Learned estimates of DFT results for real and hypothetical materials (not first-principles results):

We ran ML-r2SCAN+SOC on W7PdSe16 [P1, no. 1] and found that its valence spin splitting coefficient α is 0.2597 eV Å.